Crystal & Space group & System & Functional & Result \\
\hline
InHf4Te8 & R-3m & (10-14) surface & ML-RPBE & RPBE-calculated oxygen adsorption energy ΔE_O* -0.8 eV \\
(203) ZnCaSi surface & Pnma, orthorhombic & - & ML-RPBE & RPBE-calculated carbon adsorption energy ΔE_C* 2.8 eV \\
CrMo4O15 & Cm & (010) surface & ML-r²SCAN & E$_{ad}$ of F using r²SCAN 1.1 eV \\
(010) Ti$_2$Mg$_2$SrO$_7$ surface & Cmc2$_1$, orthorhombic & - & ML-RPBE & RPBE-calculated chlorine adsorption energy ΔE_Cl* 0.0 eV \\
(11$\bar{1}$) GaGe surface & P2$_1$/m, monoclinic & - & ML-RPBE & RPBE-calculated carbon adsorption energy ΔE_C* 3.7 eV \\
(110) GaCu$_2$La$_3$ surface & Cmmm, orthorhombic & - & ML-r²SCAN & ΔE$_{ads}$(OH) at the r²SCAN level -2.2 eV \\
(001) Zn$_7$Ti$_5$Sc surface & Imm2, orthorhombic & - & ML-RPBE & RPBE-calculated sulfur adsorption energy ΔE_S* -3.0 eV \\
(151) SnAg$_3$Sc surface & Cmcm, orthorhombic & - & an ML model of the study of adsorption in HSE06 (starting from r²SCAN's structures) & hybrid-DFT (HSE06) adsorption energy for *O -1.5 eV \\
(100) RuOsBiNb surface & Amm2, orthorhombic & - & ML-RPBE & RPBE-calculated nitrogen adsorption energy ΔE_N* -0.2 eV \\
(21$\bar{3}$0) MgCaTeSe surface & P6$_3$mc, hexagonal & - & an ML model of the study of adsorption in HSE06 (starting from r²SCAN's structures) & hybrid-DFT (HSE06) adsorption energy for *O 0.9 eV \\
(001) PdLa$_3$ surface & Pnma, orthorhombic & - & ML-r²SCAN & ΔE$_{ads}$(HCOO) at the r²SCAN level -3.9 eV \\
Ba2Mg2Sn3Ge3 & Pmmn & (001) surface & an ML model of the study of adsorption in HSE06+D4 (starting from r²SCAN's structures) & HSE06+D4 adsorption energy of hydrogen -0.1 eV \\
(100) GaIr$_2$Sc surface & P4/mmm, tetragonal & - & an ML model of the study of adsorption in HSE06+D4 (starting from r²SCAN's structures) & HSE06+D4 adsorption energy of hydrogen -1.0 eV \\
(100) MnTiLa$_{12}$As$_3$Se$_{13}$ surface & P$\bar{1}$, triclinic & - & ML-RPBE & RPBE-calculated nitrogen adsorption energy ΔE_N* -0.2 eV \\
CoPt & P4/mmm & (101) surface & ML-RPBE & RPBE-calculated oxygen adsorption energy ΔE_O* 0.5 eV \\
(0001) TaZr$_6$N$_7$ surface & R$\bar{3}$, rhombohedral & - & an ML model of the study of adsorption in HSE06+D4 (starting from r²SCAN's structures) & HSE06+D4 adsorption energy of hydrogen -1.4 eV \\